C8H16BaN4O9S2 (P-1)
functional: ML-r2SCAN+rVV10
conduction-band effective mass: 8.9 m0

TaInMg2N4 (Pmn2_1)
functional: ML-r²SCAN
conduction-band effective mass: 0.38 m0

Cs4La4CeZrTe12 (P21/c)
functional: ML-r2SCAN+rVV10
conduction-band effective mass: 22.0 m0

Cs4Si2Se7 (C2/m)
functional: ML-r2SCAN+rVV10
conduction-band effective mass: 1.77 m0

PdCs2Sb2Se4 (Fmmm)
functional: ML-r2SCAN+rVV10
conduction-band effective mass: 0.70 m0

Na2ScAgBr2Cl4 (R3)
functional: ML-r2SCAN+rVV10
conduction-band effective mass: 7.1 m0

Fr24H3Pb6Br22Cl11 (P2_1/c)
functional: ML-r2SCAN+rVV10
conduction-band effective mass: 1.42 m0

Ga2Sr3S6 (C2/c)
functional: ML-r²SCAN
conduction-band effective mass: 0.84 m0

KCeCu2F8 (I422)
functional: ML-r2SCAN+U
conduction-band effective mass: 6.4 m0

HfLi11H9N3O6 (P31m)
functional: ML-r2SCAN+rVV10
conduction-band effective mass: 1.43 m0

Cs2TcO3F3 (Cmc21)
functional: ML-r2SCAN+rVV10
conduction-band effective mass: 14.8 m0

ClFePO4 (Pnma)
functional: ML-r2SCAN+U
conduction-band effective mass: 17.4 m0

MnMgLa2CaSrO8 (Pmm2)
functional: ML-r2SCAN+U
conduction-band effective mass: 2.30 m0

CeRb4O4 (P-1)
functional: ML-r²SCAN
conduction-band effective mass: 6.6 m0

GdSiP3 (Pna21)
functional: ML-r²SCAN
conduction-band effective mass: 0.72 m0

Sr3SbP (P2_1/c)
functional: ML-r2SCAN+rVV10
conduction-band effective mass: 0.30 m0

Ag2NaKTe2 (C2/m)
functional: ML-r2SCAN+rVV10
conduction-band effective mass: 0.162 m0

phosphoryl nitride (Pca2_1)
functional: ML-r²SCAN
conduction-band effective mass: 0.78 m0

Ca2ICl3 (P-3m1)
functional: ML-r2SCAN+rVV10
conduction-band effective mass: 0.95 m0

K2RbAsSe4 (P1)
functional: ML-r2SCAN+rVV10
conduction-band effective mass: 0.91 m0

KGaGe2W3O15 (P-1)
functional: ML-r²SCAN
conduction-band effective mass: 3.4 m0

Li2CsSbP2O10 (R3)
functional: ML-r²SCAN
conduction-band effective mass: 1.08 m0

SeP5 (Pmc2_1)
functional: ML-r2SCAN+rVV10
conduction-band effective mass: 0.74 m0

ZnAl2MnRbO8 (P-1)
functional: ML-r2SCAN+U
conduction-band effective mass: 9.5 m0

CsAg3TeS (C2/m)
functional: ML-r²SCAN
conduction-band effective mass: 0.240 m0

NiFe(MnO3)2 (P-1)
functional: ML-r2SCAN+U
conduction-band effective mass: 1.95 m0

EuTl2Br4 (Pbam)
functional: ML-r2SCAN+rVV10
conduction-band effective mass: 0.46 m0

V2ZrO6 (Cm)
functional: ML-r2SCAN+U
conduction-band effective mass: 4.6 m0

C12H20CuN10O6 (P-1)
functional: ML-r2SCAN+U
conduction-band effective mass: 31 m0

Li6WO6 (R-3)
functional: ML-r²SCAN
conduction-band effective mass: 2.8 m0

AlScMg12Li2O16 (Pmmm)
functional: ML-r2SCAN+rVV10
conduction-band effective mass: 0.47 m0

Cs8BaTc12As2Se30 (Cc)
functional: ML-r2SCAN+rVV10
conduction-band effective mass: 6.8 m0